Estimated by a model fitted to DFT

Fm-3m BaF2(110) on a Fm-3m GeTe(110) substrate | ML-predicted r2SCAN+rVV10 | interfacial work of separation 0.3 J/m^2
I4/mcm Mo5Si3(100) on F-43m BeS(100) | ML-predicted r2SCAN+rVV10 (remark: this method failed a lab check: work of separation) | interfacial work of separation 2.1 J/m^2
P63/mmc Mg(0001) on Fd-3m HfMo2(110) | ML-predicted r2SCAN+rVV10 | interfacial work of separation 2.6 J/m^2
Ir(001)–rock salt-type VC(110) interface | ML-predicted r2SCAN+rVV10 (remark: this method has passed no lab check, and failed one on pairs that react) | interfacial work of separation 5.5 J/m^2
Cmce Bi2TeO6(010) on a Fm-3m CaO(100) substrate | ML-predicted r2SCAN+rVV10 | interfacial work of separation 1.1 J/m^2
P6_3/mcm Ti5Si3(10-10) on an I4_1/a BaMoO4(112) substrate | ML-predicted r2SCAN+rVV10 (remark: this method failed a lab check: work of separation) | interfacial work of separation 2 J/m^2
NiAl(110)–wurtzite-type BeO(10−10) interface | ML-predicted r2SCAN+rVV10 (remark: this method failed a lab check: a work of adhesion's change between two substrates) | interfacial work of separation 0.7 J/m^2
Pbcn Mo2C(010) on P3121 IrGe4(0001) | ML-predicted r2SCAN+rVV10 | interfacial work of separation 3.4 J/m^2
La(001) on MgF2(110) (rutile structure) | ML-predicted r2SCAN+rVV10 (remark: this method failed a lab check: a work of adhesion's change between two substrates) | interfacial work of separation 0.7 J/m^2
Fm-3m Co2MnSi(111) on Pnma TlF3(101) | ML-predicted r2SCAN+rVV10 (remark: this method failed a lab check: work of separation) | interfacial work of separation 3.9 J/m^2
P6_3/mmc Be(10-11) on a P2_1/m Nb2Se3(10-1) substrate | ML-predicted r2SCAN+rVV10 | interfacial work of separation 0.5 J/m^2
Pnma YFeO3(100) on a F-43m ZnS(110) substrate | ML-predicted r2SCAN+rVV10 | interfacial work of separation 1.2 J/m^2
I4/mmm Mn2Au(110) on an I4_122 CdAs2(100) substrate | ML-predicted r2SCAN+rVV10 (remark: this method failed a lab check: work of separation) | interfacial work of separation 1.4 J/m^2
I4_1md NbAs(103) on a P4/mmm NbRu(111) substrate | ML-predicted r2SCAN+rVV10 | interfacial work of separation 3.4 J/m^2
P2_1/c Pd7Se2(10-1) on a Fd-3m La2Sn2O7(100) substrate | ML-predicted r2SCAN+rVV10 (remark: this method failed a lab check: work of separation) | interfacial work of separation 1.4 J/m^2
Ibam Ba2ZnBi2(010) on a P2/c InTaO4(010) substrate | ML-predicted r2SCAN+rVV10 | interfacial work of separation 1.4 J/m^2
Cr(110)–olivine-type BeAl2O4(101) interface | ML-predicted r2SCAN+rVV10 (remark: this method failed a lab check: a work of adhesion's change between two substrates) | interfacial work of separation 1.6 J/m^2
W(110)–C(0001) (graphite type) interface | ML-predicted r2SCAN+rVV10 (remark: this method failed its lab check) | interfacial work of separation 0.7 J/m^2
Ca(001)–Al2O3(0001) (corundum type) interface | ML-predicted r2SCAN+rVV10 (remark: this method failed a lab check: a work of adhesion's change between two substrates) | interfacial work of separation 1.8 J/m^2
P63/mmc Ti2InN(0001) on Fd-3m LaPt2(111) | ML-predicted r2SCAN+rVV10 | interfacial work of separation 3.4 J/m^2
Pd(111)–SiC(11−20) (4H type) interface | ML-predicted r2SCAN+rVV10 (remark: this method failed its lab check) | interfacial work of separation 3.8 J/m^2
I4/mmm Pt2Si(101) on a Pm-3m PdCu3(111) substrate | ML-predicted r2SCAN+rVV10 | interfacial work of separation 3 J/m^2
Pm-3m TmTl(111) on a P6_3/mmc Ru(10-11) substrate | ML-predicted r2SCAN+rVV10 | interfacial work of separation 3.5 J/m^2
C2/m Ni3Sn4(100) on a P-3m1 Sm2O2S(0001) substrate | ML-predicted r2SCAN+rVV10 (remark: this method failed a lab check: work of separation) | interfacial work of separation 1.3 J/m^2